Learned estimates of DFT results (not calculations):

| Crystal | Symmetry | System | Theory | Remark | Result |
|---|---|---|---|---|---|
| amorphous Y47Al38Si15 oxide | - | - | ML-hybrid DFT (HSE06) | a learned potential made the glass | predicted band gap including tail states 5.36 eV |
| YSi3N5 | P2_12_12_1, #19 | Ga substitutional on Si | ML-hybrid DFT (HSE06) | further charges may be stable | charge-state transition level (−1/0) referenced to the VBM 0.87 eV |
| Fe7H5KO5S | P-1, #2 | - | ML-r²SCAN and r²SCAN+rVV10 | - | optical dielectric constant 5.17 |
| interface of GaSb with In0.1875Al0.8125As0.6875Sb0.3125, pseudomorphic on InAs(001) | - | - | ML-HSE06 with spin–orbit coupling | this method failed a lab check | band offset VBM(GaSb) − VBM(In0.1875Al0.8125As0.6875Sb0.3125) 0.61 eV |
| amorphous Si25S75 | - | - | ML-hybrid DFT (HSE06) | a learned potential made the glass | predicted electronic band gap ignoring tail states 3.76 eV |
| K2AuAsS4 | P21/m | - | ML-r²SCAN+rVV10 | - | hole effective mass 0.94 m_0 |
| Tm2ZnO2Cl4(01-13) surface | P-3m1, #164 | from the bulk band edges | ML-hybrid DFT (HSE06) | 4f levels left out | VBM depth below vacuum 8.39 eV |
| amorphous As28Te72 | - | - | ML-r²SCAN with HSE06's shift | a learned potential made the glass; this method failed a lab check | predicted optical band gap (Tauc) 0.63 eV |
| Sr2Al3In5Pd4Rh5 | Pmmm, #47 | - | ML-DFT (r2SCAN) | - | predicted Eg 0.00 eV |
| MgS | Fm-3m, #225 | neutral S vacancy, S-rich | ML-r²SCAN+rVV10 | - | formation energy E_f 4.91 eV |
| ScZn on AlAs(110) | - | - | ML-r²SCAN with HSE06 band edges | this method failed a lab check | n-SBH 0.55 eV |
| Sr0.4Hf0.32Ta0.28O1.74 glass | - | - | ML-r²SCAN+rVV10 | a learned potential made the glass | elastic modulus 83 GPa |
| SrLu2Nb5CN3(11-24) surface | P-6m2, #187 | - | ML-DFT (r2SCAN) | - | electron work function 3.11 eV |
| ScGaTeO6 | P4_2nm, #102 | - | ML-r²SCAN+rVV10 | - | bulk modulus 205 GPa |
| K2TlPu3O12 | Pm, #6 | - | ML-r²SCAN+U+rVV10 | - | predicted Eg 1.25 eV |
| Li2AgPuCl8 | P-1, #2 | - | ML-r²SCAN+rVV10 | - | hole effective mass 3.8 m_0 |
| Y2B | Pnnm, #58 | B_Y + Y_B antisite pair, charge: 0 | ML-DFT (r2SCAN) | - | site-exchange energy for two neighboring atoms 5.87 eV |
| MgPtIn(100) surface | Pnma, #62 | - | ML-r²SCAN+rVV10 | - | specific surface energy 1.18 J m⁻² |
| Tl(0001)/CaWO4(001) interface | - | - | ML-r²SCAN+rVV10 | this method failed a lab check | work of separation 0.33 J m⁻² |
| CuCa2(PO4)2 | I4cm | - | ML-DFT (r2SCAN) | - | shear modulus 36.6 GPa |
| a-Ti0.9Mg0.1O1.9 gate dielectric on 4H-SiC | - | - | ML-r²SCAN with hybrid band edges | a learned potential made the glass; this method failed a lab check | band offset CBM(Ti0.9Mg0.1O1.9) − CBM(4H-SiC) -0.39 eV |
| Y2GaAlGe | Pmmn, #59 | - | ML-DFT (PBEsol) | - | shear modulus 47.7 GPa |
| amorphous Ge19La7Sb12Se34S28 | - | - | ML-r²SCAN+D3 | a learned potential made the glass | predicted electronic band gap ignoring tail states 1.99 eV |
| TiPdAu2 | I4/mmm, #139 | - | ML-DFT (r2SCAN) | - | plasma frequency ωp 3.44 eV |
| a-HfO2 covered by crystalline WZrC2 | - | - | ML-DFT (r2SCAN) | a learned potential made the glass | work of separation W_sep without relaxation 1.85 J m⁻² |
| Mg2Si2AsP3 | C2, #5 | As vacancy, in the growth that favours it most | ML-r²SCAN with HSE06 band edges | further charges may be stable | formation energy with the Fermi level at midgap 2.86 eV |
| Hf17Pd6Cu2 | C2/m, #12 | neutral Pd vacancy, Pd-rich | ML-DFT (r2SCAN) | - | formation energy E_f 2.67 eV |
| Si0.65B0.19P0.12La0.04O1.945 glass | - | - | ML-r²SCAN+rVV10 | a learned potential made the glass | elastic modulus 52.8 GPa |
| Ni2AlSn2 | P1, #1 | - | ML-DFT (r2SCAN) | - | plasma frequency ωp 4.06 eV |
| amorphous As95Y5 oxynitride with 27% N | - | - | ML-DFT (r2SCAN) | a learned potential made the glass | form. energy -1.45 eV per atom |
| Ca2MnO3 | P2_1, #4 | - | ML-r²SCAN+U | - | hole effective mass 11.3 m_0 |
| Sr3Al2As4 | C2/c | La on Sr's site | ML-hybrid DFT (HSE06) | further charges may be stable | charge-state transition level (0/+1) referenced to the VBM 1.62 eV |